Properties predicted by machine learning (not calculations).

Ag₂Au₆Ba₃Cu₄Ga₅Sn₅ in #129
functional: ML-r2SCAN
permittivity at 633 nm (ε1): -7

BaIn₄Mg₁₂Sr in #164
functional: ML-r2SCAN
universal anisotropy index: 0.4

LiMgPd₂ in #225
functional: ML-r2SCAN
universal anisotropy index: 2.2

Mg₂RhRu₃ in #65
functional: ML-r2SCAN
resistivity times mean free path along worst axis: 15 ×10⁻¹⁶ Ω m²

Ba2HfCo in Pnma
functional: ML-r2SCAN
cohesive energy: 3.6 eV/atom

AlDy₇S₅ in #63
functional: ML-r2SCAN+rVV10
unscreened plasma energy of free electrons: 2.7 eV

Gd3Tl3Zn3TeSe8 in P3m1
functional: ML-r2SCAN
distance to the next conduction band: 0.1 eV

Ba2O(SeO4) in C2/m
functional: ML-r2SCAN shifted to the HSE06 gap
onset of direct absorption at 10 per μm: 5.2 eV